Machine-learning estimates, not calculations

LaSe(100) (Fm-3m)/HfSiO4(110) (I41/amd) interface by ML-estimated r2SCAN+rVV10 (remark: this method failed a lab check: work of separation) => work of separation per unit area 0.79 J m⁻²